# Output of a DFT surrogate for real and hypothetical materials (not calculations)

## Bi2OS2 in Pmma, orthorhombic
ML-r²SCAN+rVV10 and r²SCAN results
strongest infrared line's intensity: 1867 km/mol